Estimates, from a fitted model

Each compound, then its ML-estimated a-axis lattice constant [angstroms]
Nd0.9La0.1 (space group P63/mmc) is 5.075
PdK₂I₆ (space group P4/mnc) is 8.68
NiCdLiF₆ (space group P-31c) is 4.712
SnLaPO (space group P4/nmm) is 4.452
Ga₂SrSi₂ (space group I4/mmm) is 4.206
Hf₂LiP₃O₁₂ (space group R-3c) is 8.98
SbSeZr (space group I4/mmm) is 4.058
NdCo1.63Cu0.08P2 (space group I4/mmm) is 3.850
Gd1.5Y0.5O3 (space group Ia-3) is 11.23
AgIn₂Cs₃ (space group Fd-3m) is 10.01
SrMg₀.₅Cd₀.₅Ge (space group P6₃/mmc) is 5.218
Ti₂Co₂O₇ (space group Fm-3m) is 6.63
Nd₆CuGe₂S₁₄ (space group P6₃) is 10.33
NiY₂Si₂ (space group P4/mbm) is 7.34
Ta3Ga (space group Pm-3n) is 5.274
IYO (space group P4/nmm) is 3.957
Ba₁.₁₈La₀.₈₂NiO₄.₀₈ (space group I4/mmm) is 4.109
YbPIr (space group P213) is 6.036
Ba₂CaFeNb₁.₉₇Ta₀.₀₃O₉ (space group P-3m1) is 5.502
CsNa₂N (space group P6/mmm) is 5.187
AuCs₃S₃ (space group P4₂/mnm) is 8.67
Ga₃PrH₁₂ (space group Fm-3c) is 10.09
PbLa₂Se₄ (space group R-3m) is 7.30
ZnTbSbO (space group P4/nmm) is 4.076